Estimated by a model fitted to DFT

* Pm3̄m CoGa(111)/Pnma SrY₂O₄(100) interface: surrogate r²SCAN+rVV10 (remark: this method failed a lab check: work of separation) W_sep 1.15 J/m^2
* P4/mmm TiAl(110)/R3̄m Ca₂PI(101̄4) interface: surrogate r²SCAN+rVV10 (remark: this method failed a lab check: work of separation) W_sep 0.88 J/m^2